Machine-learning estimates for real and hypothetical materials (not simulated directly).

Calculations on amorphous SiTaON (26.2 at.% Si, 8.7 at.% Ta, 46.9 at.% O and 18.2 at.% N) with ML-r2SCAN (remark: a learned potential made the glass) yield a predicted Eg (with band tails) of 2.46 eV.